Rough figures, taken from calculations and perturbed at random

| Compound | Space group | Case | Theory | Remark | Result |
|---|---|---|---|---|---|
| Al2O3 | C2/m | Pd migration by the interstitial mechanism, θ-phase, charge +2 | approximate HSE06 | - | migration energy (Em) parallel to [0 1 0] 1 eV |
| 4H-SiC | P63mc | B on Si's site next to O on C's site | approximate HSE06 | - | binding energy Eb (energy released on pairing) for (B_Si–O_C)⁰ formed from B_Si⁻ + O_C⁺ 2.18 eV |
| rutile SnO2 | P42/mnm | In on Sn's site next to N on O's site | approximate HSE06 | at or just beyond a band edge in HSE06 | double acceptor level (−/2−) above Ev 3.54 eV |
| aluminum nitride AlN | - | H at an interstitial site paired with an Al-site vacancy (H_i–V_Al) | approximate HSE06 | v_Al can rearrange into a lower defect | binding energy Eb (energy released on pairing) for (V_Al–H_i)⁻ formed from V_Al²⁻ + H_i⁺ 4.14 eV |
| CaF2 | Fm-3m | Ag migration by the interstitial mechanism, fluorite-type, charge +1 | approximate r2SCAN | r2SCAN's barrier changed by -0.33 eV from the smaller supercell to the larger, so it may not be converged in the cell's size | three-dimensional migration energy 1.65 eV |
| monoclinic HfO2 | - | Sn replacing Hf paired with S replacing O (Sn_Hf–S_O) | approximate HSE06 | a level of S_O–Sn_Hf may be missing | binding energy Eb (energy released on pairing) for (S_O–Sn_Hf)²⁻ formed from S_O⁰ + Sn_Hf²⁻ 0.69 eV |
| gallium phosphide GaP | - | diffusion of interstitial Zn, charge state 0 | approximate r2SCAN | - | three-dimensional migration energy 0.7 eV |
| cubic Y2O3 | Ia-3 | Al replacing Y paired with Al replacing Y (Al_Y–Al_Y) | approximate HSE06 | - | binding energy Eb (energy released on pairing) for neutral pair from neutral constituents 0.42 eV |
| Si | - | F at an interstitial site paired with Pt on a lattice site (F_i–Pt_Si) | approximate HSE06 | - | binding energy Eb (energy released on pairing) for (Pt_Si–F_i)⁰ formed from Pt_Si⁻ + F_i⁺ 1.09 eV |
| alpha-quartz SiO2 | P3221 | Zr replacing Si paired with Sn replacing Si (Zr_Si–Sn_Si) | approximate HSE06 | the host may rearrange around Sn_Si–Zr_Si(-1) | acceptor level (0/−) above Ev 5.97 eV |
| beta-Ga2O3 | C2/m | Li replacing Ga paired with Al replacing Ga (Li_Ga–Al_Ga) | approximate HSE06 | - | acceptor level (0/−) above Ev 1.69 eV |
| baddeleyite (ZrO2) | - | F at an interstitial site paired with Ti replacing Zr (F_i–Ti_Zr) | approximate HSE06 | Ti_Zr–F_i(+1) can rearrange into a lower defect; Ti_Zr–F_i(+1) is lower with its parts further apart; the host may rearrange around Ti_Zr–F_i(+1); a lower state of Ti_Zr–F_i(+1) may be missing; Ti_Zr–F_i can rearrange into a lower defect; F_i(+1) can rearrange into a lower defect; F_i can rearrange into a lower defect | binding energy Eb (energy released on pairing) for (Ti_Zr–F_i)⁺ formed from Ti_Zr⁰ + F_i⁺ 0.16 eV |
| TiC | Fm-3m | Nb migration by the vacancy mechanism, rock-salt, on Ti's site, paired with a vacancy of Ti | approximate r2SCAN | The search reached its limit of time before it had tried every likely hop, so a lower path is likelier than usual; The C atoms round a vacancy of Ti can bond to each other in many ways, of which a search meets only some | three-dimensional migration energy 6.71 eV |
| zinc-blende InP | F-43m | Be on In's site next to a vacancy of In | approximate HSE06 | Be_In–v_In(0) can rearrange into a lower defect; the host may rearrange around Be_In–v_In(0); Be_In–v_In can rearrange into a lower defect | transition level (0/3−) above Ev 0.94 eV |
| GeO2 | P3121 | C migration by the vacancy mechanism, α-quartz, on O's site, paired with a vacancy of O, charge 0, unpaired electrons: 2 | approximate r2SCAN | - | three-dimensional migration energy 2.58 eV |
| ordered Hf0.5Zr0.5O2 | Pc | La replacing Hf paired with C replacing O (La_Hf–C_O), ordered alloy structure | approximate HSE06 | the host may rearrange around C_O–La_Hf(+5); C_O–La_Hf(+5) may not be converged; the host may rearrange around C_O(+6); C_O(+6) may not be converged | binding energy Eb (energy released on pairing) for (C_O–La_Hf)⁵⁺ formed from C_O⁶⁺ + La_Hf⁻ 1.61 eV |